Properties predicted by machine learning for known or invented materials

ML-HSE06 hybrid DFT run on Al4CoTl4KGe5O20 [P-4] finished: static dielectric constant = 11.8
ML-r2SCAN meta-GGA run on Ca2GeZn3 [Fmmm] finished: estimated bandgap = 0.00 eV